A fitted model's guesses for known or invented materials:

With ML-r2SCAN meta-GGA, we obtain for VPd3Co12 (P4/mmm) a DOS at the Fermi level of 0.78 per eV per atom.
With ML-r2SCAN meta-GGA, we obtain for Y3ReRh (P21/m) a modulus of hydrostatic compression of 80 GPa.
Calculations on a Cl vacancy defect (Vac_Cl) in Li6NCl3 (Ibca) with ML-DD-RSH-CAM (remark: further charges may be stable) yield a (-1/0) level's depth below the conduction band minimum of 0.96 eV.
Calculations on Hg3S2I2 (I213) with ML-r2SCAN+rVV10 yield a width of the widest forbidden frequency range between phonon bands of 109 1/cm.
Calculations on Na2Cu3Al2F14 (I213) with ML-r2SCAN meta-GGA yield a highest lattice vibrational frequency of 709 1/cm.
With ML-r2SCAN+rVV10 and r2SCAN, we obtain for CsCrP2SeS6 (C2) a largest longitudinal open-circuit electric field per unit uniaxial stress of 57 mV m/N.
With ML-r2SCAN+U, we obtain for Cu2MgPdO4 (Cmmm) a μ_0M_s of 0.003 T.
Calculations on Ca3FeTi8F40 (P1) with ML-GGA-PBEsol yield an energy advantage of parallel spin alignment over the best alternative arrangement of 1 meV per magnetic atom.